Output of a DFT surrogate for known or invented materials.

Task: estimate the ML-r2SCAN+rVV10 result for the (0001) face of rhombohedral Bi5Te6 in #166.
Answer: work function 4.31 eV

Task: estimate the ML-r2SCAN meta-GGA result for the (001) surface of Fe3Ir2 in C2/m.
Answer: work function 4.28 eV

Task: estimate the ML-r2SCAN meta-GGA result for the (0001) face of rhombohedral Zn4Cu in #166.
Answer: work function 4.30 eV

Task: estimate the ML-r2SCAN meta-GGA result for the (02-21) face of rhombohedral Ba8PdAu4 in #166.
Answer: work function 2.36 eV